# Surrogate-model predictions (not simulated directly)

| Crystal | Theory | Remark | Schottky barrier height for electrons [eV] |
|---|---|---|---|
| Y₂C on GaN(0001̄) | ML-r2SCAN with HSE06 band edges | this method failed a lab check | 0.37 |
| TaCr₂ on Ge(001) | ML-r2SCAN with HSE06 band edges | this method failed a lab check | 0.54 |
| CaGe on Ge(001) | ML-r2SCAN with HSE06 band edges | this method failed a lab check | 0.49 |
| NiSb₂ on GaP(001) | ML-r2SCAN with HSE06 band edges | this method failed a lab check | 1.35 |
| CoGa₃ on Si(111) | ML-r2SCAN with HSE06 band edges | this method failed a lab check | 0.56 |
| Pt₂Si on 6H-SiC(0001̄) | ML-r2SCAN with HSE06 band edges | this method failed a lab check | 0.95 |
| Zr on β-Ga₂O₃(001) | ML-r2SCAN with HSE06 band edges | this method failed a lab check | -0.02 |
| MoIr3 on Ge(110) | ML-r2SCAN with HSE06 band edges | this method failed a lab check | 0.50 |
| TiS on 4H-SiC(0001) | ML-r2SCAN with HSE06 band edges | this method failed a lab check | 0.63 |
| YSn₃ on Ge(001) | ML-r2SCAN with HSE06 band edges | this method failed a lab check | 0.26 |
| Zr₃Ir on 6H-SiC(0001̄) | ML-r2SCAN with HSE06 band edges | this method failed a lab check | 1.08 |
| HfSn on α-Ga₂O₃(0001) | ML-r2SCAN with HSE06 band edges | this method failed a lab check | 0.15 |